1. VCr4CuS8 [R3m]: ML-DFT (r2SCAN) predicted E_g 0.00 eV